VN(100)/1L BiOI contact by ML-r2SCAN+rVV10 => unrelaxed work of separation 0.39 J/m²
Ca2NiS (Cmcm), (113) slab by ML-r²SCAN => surface energy 0.66 J/m²
P-1 HfZrO4(001) [baddeleyite (001)] on Ia-3 Lu2O3(100) by ML-r2SCAN+rVV10 with HSE06 band edges => valence offset (film less substrate) -0.55 eV
amorphous Zr–Ge–N (72 at.% Zr, 22 at.% Ge and 6 at.% N) by ML-r²SCAN (remark: a learned potential made the glass) => formation energy -0.55 eV/atom